Surrogate-model predictions for possibly hypothetical materials.

ML-DFT-r2SCAN predicts that Zr5Si2As (space group I4/mcm, No. 140) has a G of 81 GPa.

ML-r²SCAN+rVV10 gives orthorhombic Tl2BeF4(001) grown on orthorhombic Cu2HgSiSe4(010) (remark: this method failed a lab check) a work of separation per unit area of 0.29 J/m^2.

ML-DFT-r2SCAN predicts that AlMo3N5 (122) (space group Pmn21, No. 31) has a surface energy per unit area of 2.37 J/m^2.

ML-DFT-r2SCAN gives ScMn3C2 (space group Amm2, No. 38) a predicted E_gap of 0.00 eV.

ML-DFT-r2SCAN gives Sr2AgAl3 (space group Cm, No. 8) a room-temperature resistivity of 42.5 uOhm cm.

ML-HSE06 with spin–orbit coupling gives the GaAs0.4375Sb0.5625–ZnSe heterointerface, (110) orientation, at the in-plane lattice constant of ZnSe0.75Te0.25 (remark: this method failed a lab check) a VBO (GaAs0.4375Sb0.5625 relative to ZnSe) of 1.54 eV.

ML-r²SCAN+D3 gives amorphous Ge40Si11S49 (remark: a learned potential made the glass) a predicted band gap Eg excluding band-tail states of 1.71 eV.

an ML model of a dielectric-dependent hybrid with spin–orbit coupling gives the BaSnO3–SrZrO3 heterointerface, (001) orientation, at the in-plane lattice constant of PrScO3 (remark: this method failed a lab check) a CBO (SrZrO3 relative to BaSnO3) of 2.55 eV.

ML-DFT-r2SCAN predicts that Ti6Mg2C7 (space group R-3m) has a room-temperature resistivity of 23.6 uOhm cm.

ML-r²SCAN+rVV10 with HSE06 band edges predicts that tetragonal PaAs2(001) on a cubic GaSb(111)A substrate (remark: this method failed a lab check) has a φBn of 0.67 eV.

ML-DFT-r2SCAN predicts that Mo2B on top of AlGaAs2(110) has an interfacial energy per unit area (γ_int) of 1.66 J/m^2.

ML-DFT-r2SCAN predicts that amorphous Sn53Sb27Zn20 oxide (remark: a learned potential made the glass) has an εs of 14.5.

ML-DFT-r2SCAN predicts that Y4SnFe2Bi (space group P-6m2) has an ωp of 2.08 eV.

ML-DFT-r2SCAN predicts that amorphous B74W18Zr8 (remark: a learned potential made the glass) has an energy of formation ΔEf of -0.14 eV per atom.

ML-DFT-HSE06 gives Sr2VN3 (space group Cmce, No. 64) an electronic dielectric constant of 5.65.

ML-DFT-r2SCAN gives Ti2CuB2 (space group Cmmm, No. 65) a G of 148 GPa.